Estimates, from a fitted model

Each compound, then its ML-estimated Debye temperature [K]
Ni3TlMg6Ca3 | 291
LuRu1.88Rh0.12 (#194) | 261
Sm2AsGa8 | 277
Pd0.1Rh0.9 | 440
BiLaSTeO | 195
PtZnSe | 210
NbP2Rh2 | 377
Ni4Ca2Ba3As6 | 245